According to ML-r2SCAN, sulfur dissolved at low concentration in titanium in P6_3/mmc has a solution energy relative to the elemental solute of -1.3 eV.
At the ML-r²SCAN+rVV10 level, the (0001) surface of Sc2FeTe4 in R-3m shows an ionization energy of 5.2 eV.
At the ML-r²SCAN+rVV10 with HSE06 band edges level, a missing O atom (VO) in B18H32CdN6O8 in C2 (remark: further charges may be stable) shows an acceptor ionization energy (-/0) of 5.5 eV.
At the ML-PBEsol + spin-orbit coupling level, Ba6Ag2Bi3O16 in P-1 shows a ρ(300 K) of 117 μΩ cm.